Surrogate-model predictions

crystal, system, method, result
α-quartz SiO2, "nearest-neighbor pair of an extra, interstitial Si atom and S at an O site", ML-estimated HSE06, binding energy (positive if they attract) (S_O(0) + Si_i(+2) → S_O–Si_i(+2)) 0.61 eV
ferroelectric orthorhombic HfO2, 1NN complex of Sc on the Hf sublattice with W on the Hf sublattice, ML-HSE06, binding energy (positive if they attract) (Sc_Hf(-1) + W_Hf(+2) → Sc_Hf–W_Hf(+1)) 0.47 eV